Cu (copper) (Fm-3m, No. 225), isolated Rh impurity by ML-DFT-r2SCAN => solution energy E_sol (elemental solute reference) 0.0 eV
AlHg2AgSe4 (I-4, No. 82) by ML-r2SCAN+rVV10 => κL (avg., isotopically pure, 300 K, r2SCAN-BTE) 0.3 W/(m K)
tetragonal BPO4(100)/cubic SrSe(100) interface by ML-r2SCAN+rVV10 (remark: this method failed a lab check) => interface separation energy 0.2 J m-2
AlBeAsSe (R3m, No. 160), neutral Al vacancy (VAl), aluminum chemical potential at its upper limit by ML-DFT-r2SCAN => formation energy 4.4 eV
LiMgNb2AsO8 (Cmcm) by ML-DFT-r2SCAN => electron effective mass 1.2 m₀
amorphous Si41Y34Ba25 oxynitride with 14% N by ML-r2SCAN+rVV10 (remark: a learned potential made the glass) => Young's modulus E 77 GPa
monoclinic ZrTe3(10-1) deposited on cubic KMgF3(100) by ML-r2SCAN+rVV10 with HSE06 band edges (remark: this method failed a lab check) => ΦBn 5.1 eV
Al3Fe2Sb (Fd-3m, No. 227), (331) slab by ML-DFT-r2SCAN => surface formation energy 1.1 J m-2
ZrHfB4 (Pbam, No. 55) by ML-DFT-r2SCAN => predicted energy gap 0.0 eV
Mo (molybdenum) (Im-3m, No. 229), isolated Ta impurity by ML-DFT-r2SCAN => solution energy E_sol (elemental solute reference) -0.7 eV
Ir3Sc2La2 (R-3m, No. 166) by ML-DFT-r2SCAN => bulk modulus B 96 GPa
amorphous Si56Nb44 oxide by ML-DFT-r2SCAN (remark: a learned potential made the glass) => static relative permittivity εr 8